P4/nmm ZrSiS (001) on top of P-3m1 SrMg2N2 (10-11) / ML-r2SCAN+rVV10 (remark: this method failed a lab check) / work of separation 0.60 J/m²